# Estimates from a network trained on simulations (not simulated directly)

Calculations on the TaPt3–SiGe(001) interface with ML-r²SCAN yield an interface energy of 0.37 J/m². With ML-r2SCAN+rVV10, we obtain for AgMg(110) on C-ended WC(0001) (tungsten carbide structure) (remark: this method failed a lab check) a work of separation of 3.77 J/m². With ML-r2SCAN+U, we obtain for monoclinic InNiAsO4 (space group No. 10) a predicted band gap of 2.13 eV. With ML-r²SCAN, we obtain for the (010) surface of Cu2Nb2Se3S (space group P21/m) a work function of 4.81 eV. With ML-r2SCAN with HSE06 band edges, we obtain for W on Bi's site in SrBi2O6 (space group P-31m) (remark: further charges may be stable) a transition level above valence band (+1/0) of 2.57 eV. With ML-r2SCAN with HSE06 band edges, we obtain for Ca on Ba's site in Ba2Sn (space group Pnma) (remark: further charges may be stable) a transition level above valence band (+1/0) of 0.01 eV. With ML-HSE06, we obtain for monoclinic InYNa2S4 (space group No. 10) a predicted band gap of 2.44 eV. With ML-r²SCAN, we obtain for orthorhombic Cr2MoSi (space group No. 40) a bulk modulus of 199 GPa. With ML-r2SCAN+rVV10, we obtain for orthorhombic Sb4S5Cl2 (space group No. 62) a hole mass of 1.50 m_e. Calculations on orthorhombic La2OTe2 (space group No. 62) with ML-r2SCAN+rVV10 yield a shear modulus of 22.9 GPa. Calculations on monoclinic Ag3BS3 (space group No. 15) (at 300 K) with ML-r2SCAN+rVV10 yield an isotopically pure lattice thermal conductivity of 0.42 W/(m K). Calculations on a dilute Mo impurity in hexagonal V (space group No. 194) with ML-r²SCAN yield a heat of solution from its element of -0.07 eV. With ML-r²SCAN, we obtain for tetragonal PbCs2Si (space group No. 120) a hole mass of 2.18 m_e. Calculations on bilayer Ta2PtS6 with ML-r2SCAN+rVV10 (remark: this method failed a lab check) yield a work of separation of 0.342 J/m². With ML-HSE06, we obtain for the (11-1) facet of monoclinic C4H8Cl3NO (space group No. 9) (from the bulk band edges) an ionization potential of 7.36 eV. Calculations on tetragonal MoBaS4 (space group No. 88) with ML-HSE06 yield a predicted band gap of 1.84 eV. With ML-r²SCAN, we obtain for Zn and Sr on each other's sites in Sr3IrZn (space group P63/mmc) (charge: 0) an energy to exchange two nearby atoms of 2.00 eV. Calculations on the (111) facet of cubic Pd3Ti (space group No. 221) with ML-r²SCAN yield an adsorption energy of O by r2SCAN of -0.86 eV. With ML-r2SCAN+rVV10, we obtain for Pd(111) on LiCl(001) (rock salt structure) (remark: this method failed a lab check) a work of separation of 0.59 J/m². With ML-HSE06, we obtain for orthorhombic TaCa2O3N (space group No. 63) an electronic permittivity of 4.65. With ML-r²SCAN, we obtain for non-crystalline Al92P8 (remark: a learned potential made the glass) a density of 3.45 g/cm³. With ML-r2SCAN+rVV10 with HSE06 band edges, we obtain for cubic YMg(110) on orthorhombic LaAsTe(101) (remark: this method failed a lab check) an electron barrier of -0.01 eV. With ML-r2SCAN with hybrid band edges, we obtain for the amorphous Ba0.6Hf0.4O1.4–4H-SiC interface (remark: a learned potential made the glass; this method failed a lab check) an electron barrier of 0.16 eV. Calculations on cubic Zn4SeTe3 (space group No. 215) with ML-r²SCAN yield a mean linear thermal expansion at 300 K of 8.6 ppm/K. Calculations on ML WSSe (S side down) in contact with TaC(100) with ML-r2SCAN+rVV10 yield a unrelaxed work of separation of 0.67 J/m². Calculations on rhombohedral SnMgF6 (space group No. 148) with ML-r2SCAN and HSE06 yield an electronic permittivity of 1.99. With ML-r²SCAN, we obtain for monoclinic PrP3O9 (space group No. 9) (remark: without LO-TO splitting) a highest zone-center phonon of 1318 cm-1. With ML-r²SCAN, we obtain for FeB (space group I41/amd) a mean linear thermal expansion at 300 K of 7.5 ppm/K. With ML-r2SCAN+rVV10, we obtain for CaInBiGe (space group P21/m) a shear modulus of 22.2 GPa. With ML-HSE06 with spin–orbit coupling, we obtain for the interface of GaAsSb (81.25% Sb) with ZnCdSe (87.5% Zn) on a (001) InP substrate (remark: this method failed a lab check) a hole barrier from the first layer into the second of 1.47 eV. Calculations on crystalline Tc3Ti on amorphous ZrO2 with ML-r²SCAN (remark: a learned potential made the glass) yield a unrelaxed work of separation of 3.20 J/m². Calculations on Si0.62Ti0.38O1.43N0.38 glass with ML-r²SCAN (remark: a learned potential made the glass) yield a predicted gap with tail states of 2.14 eV.